Estimates for ideal, clean interfaces

At the ML-estimated r2SCAN+rVV10 level, a Ti5Al2C3(0001)/CaTiO3(100) junction (remark: this method failed a lab check: work of separation) shows a work of separation of 2.94 J/m².
At the ML-estimated r2SCAN+rVV10 level, I4/mcm Mo2B(101) on I4/mmm Rb2CaH4(001) (remark: this method failed a lab check: work of separation) shows a work of separation of 0.92 J/m².
According to ML-estimated r2SCAN+rVV10, P42/mnm Ti2N(210) on Ibam SiSe2(110) (remark: this method failed a lab check: work of separation) has a work of separation of 2.06 J/m².
According to ML-estimated r2SCAN+rVV10, a MnPd(101)/WC(10-10) junction has a work of separation of 3.24 J/m².
At the ML-estimated r2SCAN+rVV10 level, a Hf2Si(211)/BaSe(100) junction (remark: this method failed a lab check: work of separation) shows a work of separation of 1.04 J/m².
According to ML-estimated r2SCAN+rVV10, a Ni2B(101)/Nb2O5(001) junction (remark: this method failed a lab check: work of separation) has a work of separation of 1.46 J/m².
According to ML-estimated r2SCAN+rVV10, Nb(110) on a rock salt-structured VN(001) substrate (remark: this method has passed no lab check, and failed one on pairs that react) has a work of separation of 2.97 J/m².
At the ML-estimated r2SCAN+rVV10 level, Im-3m Fe(110) on R-3m Ba2PCl(10-14) (remark: this method failed a lab check: work of separation) shows a work of separation of 1.68 J/m².
According to ML-estimated r2SCAN+rVV10, a PdSi(111)/LuNbO4(010) junction (remark: this method failed a lab check: work of separation) has a work of separation of 0.82 J/m².
According to ML-estimated r2SCAN+rVV10, Pb(001) on a Ga-terminated 211 MAX-structured Ti2GaC(0001) substrate (remark: this method has passed no lab check, and failed one on pairs that react) has a work of separation of 1.24 J/m².
According to ML-estimated r2SCAN+rVV10, a fcc Co(110)/Li2Te(110) junction (remark: this method failed a lab check: work of separation) has a work of separation of 1.23 J/m².
According to ML-estimated r2SCAN+rVV10, an InBi(001)/Zr3Si(100) junction has a work of separation of 2.19 J/m².
At the ML-estimated r2SCAN+rVV10 level, a Co2FeAl(111)/BeTe(111)B junction (remark: this method failed a lab check: work of separation) shows a work of separation of 2.02 J/m².
At the ML-estimated r2SCAN+rVV10 level, P63/mmc PtSb(10-10) on P41212 SiO2(100) (remark: this method failed a lab check: work of separation) shows a work of separation of 1.48 J/m².
According to ML-estimated r2SCAN+rVV10, a NiAl(110)/NaBr(110) junction (remark: this method failed a lab check: work of separation) has a work of separation of 0.47 J/m².
At the ML-estimated r2SCAN+rVV10 level, P4/mmm CoPt(001) on Pbcn FeAl3Si2(001) shows a work of separation of 4.82 J/m².
At the ML-estimated r2SCAN+rVV10 level, Fm-3m Rh2P(110) on P-3m1 Sc2C(0001) shows a work of separation of 3.66 J/m².
At the ML-estimated r2SCAN+rVV10 level, a PtGe2(110)/TlBiTe2(01-12) junction (remark: this method failed a lab check: work of separation) shows a work of separation of 0.73 J/m².
According to ML-estimated r2SCAN+rVV10, an Ag3Sn(100)/δ-NbN(100) junction has a work of separation of 1.44 J/m².
According to ML-estimated r2SCAN+rVV10, a HfN(100)/YNi2(100) junction has a work of separation of 2.58 J/m².
At the ML-estimated r2SCAN+rVV10 level, an Ag(100)/RbHoSe2(10-11) junction (remark: this method failed a lab check: work of separation) shows a work of separation of 0.67 J/m².
At the ML-estimated r2SCAN+rVV10 level, a Pd2B(101)/CaNb2O4(010) junction (remark: this method failed a lab check: work of separation) shows a work of separation of 1.62 J/m².
At the ML-estimated r2SCAN+rVV10 level, a Pt2Ge(10-11)/MnGa(001) junction shows a work of separation of 3.94 J/m².
At the ML-estimated r2SCAN+rVV10 level, a Hf(0001)/B13C2(0001) junction shows a work of separation of 5.24 J/m².
According to ML-estimated r2SCAN+rVV10, a TiSi(110)/Mo3Ge(100) junction has a work of separation of 4.42 J/m².
According to ML-estimated r2SCAN+rVV10, P63/mmc Tb(10-11) on Pmc21 AlInN2(010) [wurtzite (10-10)] (remark: this method failed a lab check: work of separation) has a work of separation of 3.15 J/m².
At the ML-estimated r2SCAN+rVV10 level, a Cu(111)/TiPtSn(110) junction (remark: this method failed a lab check: work of separation) shows a work of separation of 3 J/m².
At the ML-estimated r2SCAN+rVV10 level, a cubic CdSe(111)A/B(10-11) junction shows a work of separation of 1.58 J/m².
According to ML-estimated r2SCAN+rVV10, I4/m Nb5Se4(110) on Immm Sr2PdO3(001) (remark: this method failed a lab check: work of separation) has a work of separation of 0.65 J/m².
At the ML-estimated r2SCAN+rVV10 level, C2/m NbTe2(20-1) on Pmc21 AlGaN2(100) [wurtzite (11-20)] (remark: this method failed a lab check: work of separation) shows a work of separation of 0.39 J/m².
At the ML-estimated r2SCAN+rVV10 level, a Pd2B(101)/Ba3As2O8(01-12) junction (remark: this method failed a lab check: work of separation) shows a work of separation of 0.63 J/m².
According to ML-estimated r2SCAN+rVV10, a Tm(10-11)/SrGa4(112) junction has a work of separation of 2.31 J/m².